Machine-learning estimates, not calculations

## monoclinic HfO2, nearest-neighbor pair of a Cr atom at an interstitial site and Al on the Hf site
estimated HSE06 results
binding energy, neutral complex from neutral partners: 4.05 eV

## hexagonal GaN, beryllium in place of one gallium atom paired with substitutional iodine on the nitrogen sublattice
surrogate HSE06 results
complex binding energy, Be_Ga(-1) + I_N(+2) → Be_Ga–I_N(+1): 2.22 eV

## 3C-SiC, B on C's site next to Pd on C's site
estimated HSE06 results
neutral complex dissociation energy: 1.46 eV